# Neural-network predictions for real and hypothetical materials (not calculations)

When amorphous hafnium niobium tantalum oxide (Hf₀.₅Nb₀.₄₄Ta₀.₀₆O₂.₂₅) is calculated with ML-r2SCAN meta-GGA (remark: a learned potential made the glass), the static k value is 20.